# Approximate values from a learned model for materials that may not exist (not simulated directly)

ML-r²SCAN predicts that TaRhPt2 (space group Amm2, No. 38) has a predicted energy gap including spin-orbit interaction of 0.00 eV.
ML-r²SCAN predicts that Ba3Ca6LaZnSn11 (space group P4/nmm) has a predicted energy gap including spin-orbit interaction of 0.00 eV.
ML-HSE predicts that TlAlAs2S5 (space group P1, No. 1) has a predicted energy gap including spin-orbit interaction of 2.60 eV.
ML-HSE predicts that CsLiTlI3 (space group P21/m, No. 11) has a predicted energy gap including spin-orbit interaction of 3.53 eV.